Approximate values from a learned model for known or invented materials (not first-principles results).

ML-r²SCAN run on Mg4V2GaNiO12 (Imm2) finished: G-modulus = 66 GPa
ML-r²SCAN run on (1 1 0) K2Hg2TeO6 surface (C2/m) finished: ionization potential = 4.9 eV